Surrogate-model predictions for known or invented materials (not simulated directly)

K4La3Tl8SbBr24 (space group P-1) was studied in ML-r2SCAN+rVV10, where its ΔHf equals -1.50 eV per atom.